ML estimates:

When Ir (111) on top of V2C (111) (ζ-Fe2N structure) is calculated with ML-r2SCAN+rVV10 (remark: this method failed a lab check), the contact angle (CA) is 54 °.